Neural-network predictions for known or invented materials (not simulated directly).

Calculations on Li migration by the vacancy mechanism in Li2O in Pn-3m (charge: 1, path: the easiest) with ML-r2SCAN on a learned potential's paths yield a diffusion energy barrier of 0.16 eV.
With ML-r2SCAN+rVV10 with HSE06 band edges, we obtain for P4/mmm FeNi(101) on Fm-3m Rb2Te(111) (remark: this method failed a lab check) a Schottky barrier Φn of 0.20 eV.
With ML-r2SCAN+rVV10, we obtain for the (110) facet of Sc2Ti2O7 (scandium titanium oxide) in C2/m an ionization potential of 7.39 eV.
Calculations on Ba4(CN2)N2 in Pnma with ML-r2SCAN, without spin-orbit coupling, over all directions yield an effective mass of electrons of 0.95 m₀.